compound; space group; case; method; remark; result
NbN on an AlN(10-10) substrate; -; -; ML-r²SCAN with HSE06 band edges; this method failed a lab check; electron barrier height 2.85 eV
BiSb2Te12Y12; P-3m1, No. 164; -; ML-r²SCAN+rVV10; -; plasma frequency 2.72 eV
Mg5Sn3; I4/mcm; (100) surface; ML-r2SCAN; -; E_vac − EF 3.89 eV
Bi2NaS6U; P-1, No. 2; -; ML-r²SCAN+rVV10; -; CBM effective mass 6.1 m_e
Sr3CrMn2O9; P-3m1; (10-10) surface; ML-r2SCAN; -; surface energy γ 1.28 J/m^2
Al; Fm-3m; dilute Ag solute; ML-r2SCAN; -; ΔH_sol (elemental solute reference) 0.21 eV
GaRh3Zn2; Cmmm, No. 65; -; ML-r2SCAN; -; G 92 GPa
K3NiNp2O9; P3m1, No. 156; (10-13) facet, from the bulk band edges; ML-HSE06; -; ionization potential (IP) 6.20 eV
CoGe2O7Sr2; C2/c, No. 15; -; ML-r²SCAN+U; -; formation energy per atom -2.38 eV/atom
molybdenum oxytetrafluoride; I4, No. 79; -; ML-HSE06; -; electronic dielectric constant 2.43
double-layer NbSe4I; -; -; ML-r²SCAN+rVV10; this method failed a lab check; interfacial work of separation 0.269 J/m^2
amorphous Mg44Sr43Al8Ti5 oxynitride with 16% N; -; -; ML-r2SCAN; a learned potential made the glass; predicted E_gap (incl. tail states) 2.36 eV
amorphous Ga9Si50As20Te21; -; -; ML-r²SCAN+D3; a learned potential made the glass; formation energy per atom -0.10 eV/atom
CdTe(111)B covered by ThNiSn(110); -; -; ML-r²SCAN+rVV10 with HSE06 band edges; -; valence-band offset (ThNiSn minus CdTe) 0.82 eV
amorphous Na51Al49 oxide; -; -; ML-r²SCAN+rVV10; a learned potential made the glass; E 70 GPa
Ca5Ge3 on a GaN(0001) substrate; -; -; ML-r²SCAN with HSE06 band edges; this method failed a lab check; electron barrier height 0.78 eV
amorphous Al58As42 oxide; -; -; an ML model of a learned potential; -; specific mass 3.30 g/cm3
CsF6GaZn; Imma, No. 74; temperature: 300; ML-r2SCAN; -; κL (avg., isotopically pure, 300 K, r2SCAN-BTE) 1.36 W/(m·K)
Sb7Se; C2/m, No. 12; -; ML-r²SCAN+rVV10; -; formation energy per atom 0.02 eV/atom
Gd21Y3Zn2Ge2O42; C2; interstitial Y; ML-r²SCAN with HSE06 band edges; further charges may be stable; acceptor level (−/0) above Ev 4.27 eV
CuPdS2Sb; P-1, No. 2; -; ML-r²SCAN+rVV10; -; formation energy per atom -0.32 eV/atom
HfPt3 on an InAlAs2(001) substrate; -; -; ML-r²SCAN with HSE06 band edges; this method failed a lab check; electron barrier height 0.64 eV
BiGd3O6; R-3m, No. 166; T/K = 300; ML-r2SCAN; -; lattice contribution to thermal conductivity in the isotopically pure limit 2.67 W/(m·K)
Ga2O9Y4; P2_1/c, No. 14; (10-1) facet; ML-r2SCAN; -; surface energy γ 1.22 J/m^2